Estimated by a model fitted to DFT

crystal	method	remark	work of separation (WoS) [J m⁻²]
Fm-3m LiI(100) on a F-43m InAs(110) substrate	ML-estimated r2SCAN+rVV10	-	0.4
Pnma PtGe(001) on a P21/m Ir4Si5(001) substrate	ML-estimated r2SCAN+rVV10	-	3.4
I4/mcm Ta2Ni(211) on a P21/m TaS3(10-1) substrate	ML-estimated r2SCAN+rVV10	-	2.7
Cmcm YGe3(010) on a P-3m1 Nd2O2Se(01-11) substrate	ML-estimated r2SCAN+rVV10	this method failed a lab check: work of separation	1.4
I4/mmm Mn2Au(001) on a Pm-3m HoHg(100) substrate	ML-estimated r2SCAN+rVV10	-	2.8
Fm-3m Ag(111) on a P63/mcm Sc5Ge3(10-10) substrate	ML-estimated r2SCAN+rVV10	-	2.3
R-3c Ni3C(01-12) on a Fd-3m LuRh2(111) substrate	ML-estimated r2SCAN+rVV10	-	4.4
Pa-3 CuS2(100) on a Pm-3m ZrRh3(110) substrate	ML-estimated r2SCAN+rVV10	-	3.1
P21/m TaSe3(001) on R-3m BaGeF6(01-12)	ML-estimated r2SCAN+rVV10	this method failed a lab check: work of separation	0.3
I4/mmm TaNi2(001) on a Fm-3m YH2(111) substrate	ML-estimated r2SCAN+rVV10	-	2.9
Pm-3m NdCd(111) on Pm-3m SrTiO3(100)	ML-estimated r2SCAN+rVV10	this method failed a lab check: work of separation	2.3
Cmcm ZrSi(010) on a Fm-3m NaCl(100) substrate	ML-estimated r2SCAN+rVV10	this method failed a lab check: work of separation	0.6